Surrogate-model predictions

According to surrogate r2SCAN+rVV10, tetragonal CdSiAs$_2$(110) on a tetragonal AgAuF$_4$(110) substrate has a work of separation of 1.1 J/m².

At the surrogate r2SCAN+rVV10 level, cubic YH$_2$(111) on a bcc Nb(100) substrate shows a work of separation of 2.4 J/m².

At the surrogate r2SCAN+rVV10 level, R-3m GeSb2Te4(0001) on P-3m1 MgO2H2(0001) shows a work of separation of 0.2 J/m².

At the surrogate r2SCAN+rVV10 level, pyrochlore Bi$_2$Ru$_2$O$_7$(111) on a cubic HfO$_2$(111) substrate (remark: this method failed a lab check: work of separation) shows a work of separation of 2.1 J/m².

At the surrogate r2SCAN+rVV10 level, pyroxene-type BiGaO$_3$(100) on a rhombohedral MgCN$_2$(01$\bar{1}$2) substrate shows a work of separation of 1 J/m².

At the surrogate r2SCAN+rVV10 level, hexagonal TaB$_2$(10$\bar{1}$1) on a rock-salt GdSb(100) substrate shows a work of separation of 1.9 J/m².

According to surrogate r2SCAN+rVV10, mullite-type Bi$_2$Al$_4$O$_9$(010) on a rhombohedral InF$_3$(01$\bar{1}$2) substrate has a work of separation of 0.3 J/m².

According to surrogate r2SCAN+rVV10, tetragonal SrAu$_2$O$_4$(110) on a cubic AlAs(110) substrate has a work of separation of 2.5 J/m².